ML-r2SCAN gives amorphous GaGeHfO$_{x}$ (Ga:Ge:Hf = 51:29:20) (remark: a learned potential made the glass) a static dielectric constant of 11.6.